| Formula | Functional | Remark | Electron barrier [eV] |
|---|---|---|---|
| InGaP2(001) with a NiAl overlayer | ML-r2SCAN with HSE06 band edges | this method failed a lab check | 0.8 |